AgAlO₂(11-20) (P6₃/mmc) covered by BP(110) (F-43m) by ML-r2SCAN+rVV10 with HSE06 band edges -> band offset VBM(BP) − VBM(AgAlO₂) 1.5 eV
Ni₁₃Sn₃ (space group Pm-3m) by ML-r2SCAN meta-GGA -> shear modulus G 83 GPa